Surrogate-model predictions (not simulated directly):

[ML-DFT (r2SCAN)] TcAgSi₄ (No. 140): net magnetization = 0.00 μ_B/atom
[ML-r2SCAN+rVV10] LaPdNpAu₃ (No. 11): degree of spin polarization of the current = -12 %
[ML-DFT (r2SCAN)] V₂Nb₅Ru (No. 55): imaginary dielectric function ε_2 (interband only) at 3 eV = 21
[ML-r2SCAN+U+rVV10] FrNiCl₃ (No. 194), calculated at 300 K: lattice heat diffusivity = 1.4 mm²/s
[ML-r2SCAN shifted to the HSE06 gap] RbInMo₂O₈ (rubidium indium molybdate) (No. 164): direct optical absorption coefficient α at λ = 589 nm = 0 per μm
[ML-DFT (r2SCAN)] Pd₃B (No. 82): Q_LSP (−ε′/ε″) at 633 nm = 0.4
[ML-DFT (r2SCAN)] Ba₅Sr₂ (No. 12): second-order elastic constant C13 = 4 GPa
[ML-DFT (r2SCAN)] La₂Mg₁₆In (No. 160): N(E_F) with SOC = 0.32 per eV per atom
[ML-DFT (r2SCAN)] KHf₂(PO₄)₃ (No. 167), calculated at 300 K: v_median of heat-carrying phonons = 2.3 km s⁻¹
[ML-r2SCAN+rVV10] PdInS4 (C2/m): reflectance at 450 nm = 35 %
[ML-DFT (r2SCAN)] Ti₄NiSn₆Rh₈ (No. 59): solar-weighted absorptance of an optically thick sample = 45 %
[ML-r2SCAN+rVV10] CuInCrTe₃ (No. 11): solar-weighted absorptance of an optically thick sample = 56 %